Surrogate-model predictions

Compound  System  Functional  Remark  (0/-1) level measured from the valence band maximum [eV]
silicon  Pt_Si-Mn_i pair  estimated HSE06  shallow levels aren't counted  0.95